Values estimated by a neural network for real and hypothetical materials (not simulated directly)

## Zn (space group R-3m), dilute Si solute
ML-r2SCAN+rVV10 results
solution energy relative to the elemental solute: 0.84 eV